These calculated values have been blurred a little, so none is exact

At the approximate HSE level, an oxygen-on-nitrogen substitution complexed with a zinc-on-aluminum substitution in aluminum nitride (remark: at or just beyond a band edge in HSE06) shows a transition level above valence band (0/-2) of 5.27 eV.
According to approximate HSE, a carbon-on-oxygen substitution complexed with a titanium-on-aluminum substitution in α-aluminium oxide (remark: C_O–Ti_Al(-3) has rearranged away from the named sites) has a transition level above valence band (-2/-3) of 7.21 eV.
At the approximate HSE level, aluminum at a substitutional site complexed with germanium at a substitutional site in diamond (carbon) shows a transition level above valence band (+1/0) of 2.41 eV.
According to approximate HSE, As on Si's site next to Si on C's site in 4H-SiC (space group P63mc) (remark: As_Si–Si_C(+1) can rearrange into a lower defect; As_Si–Si_C can rearrange into a lower defect) has a transition level above valence band (+1/-1) of 3.22 eV.
According to approximate HSE, Hf on Ge's site next to Si on Ge's site in alpha-quartz GeO2 (space group P3121) has a transition level above valence band (+1/0) of -0.17 eV.
According to approximate HSE, a silicon-on-lanthanum substitution complexed with a strontium-on-lanthanum substitution in A-type lanthanum(III) oxide (remark: the host may rearrange around Si_La–Sr_La(+2)) has a transition level above valence band (+2/+1) of 0.86 eV.
According to approximate HSE, As on Ge's site next to As on Ge's site in diamond-cubic Ge (space group Fd-3m) has a transition level above valence band (+1/0) of 0.78 eV.
At the approximate HSE level, C on N's site next to Ti on Si's site in β-Si3N4 (space group P63/m) shows a transition level above valence band (-1/-2) of 5.47 eV.
At the approximate HSE level, a vacancy of O next to interstitial H in rutile TiO2 (space group P42/mnm) (remark: sensitive to the host's soft mode; the atom fills the vacancy) shows a transition level above valence band (+1/0) of 3.65 eV.
According to approximate HSE, a fluorine-on-oxygen substitution complexed with an oxygen self-interstitial in bixbyite yttrium(III) oxide (remark: the host may rearrange around F_O–O_i(+2); the host may rearrange around F_O–O_i(+1)) has a transition level above valence band (+2/+1) of 0.54 eV.
According to approximate HSE, C on O's site next to Mg on Hf's site in HfO2 (space group Pca21) has a transition level above valence band (+1/-1) of 3.32 eV.
According to approximate HSE, C on S's site next to a vacancy of S in 2H-MoS2 (space group P63/mmc) has a transition level above valence band (-1/-2) of 1.18 eV.
According to approximate HSE, a beryllium-on-boron substitution complexed with a hydrogen interstitial defect in cubic boron arsenide (space group F-43m) has a transition level above valence band (0/-2) of 1.89 eV.
According to approximate HSE, an aluminum-on-hafnium substitution complexed with a tantalum-on-hafnium substitution in monoclinic HZO (space group Pc) (alloy in an ordered configuration) has a transition level above valence band (-1/-2) of 5.16 eV.
At the approximate HSE level, a missing zinc atom complexed with a hydrogen interstitial defect in monoclinic IGZO (space group P2/m) (alloy in an ordered configuration) (remark: the host may rearrange around v_Zn–H_i(+2); a lower state of v_Zn–H_i(+2) may be missing; the host may rearrange around v_Zn–H_i(+1)) shows a transition level above valence band (+2/+1) of 0.03 eV.
At the approximate HSE level, a germanium-on-gallium substitution complexed with a hydrogen interstitial defect in monoclinic gallia shows a transition level above valence band (+2/0) of 3.29 eV.